Estimated by a model fitted to DFT

Compound  Symmetry  Case  Method  Migration barrier [eV]
SiC  P63mc  Mg migration by the interstitial mechanism, 4H, charge +2  surrogate r2SCAN  2.46
θ-aluminum(III) oxide  C2/m  diffusion of Al-site Ta via Al vacancies, 1- charge state  ML-estimated HSE06  2.79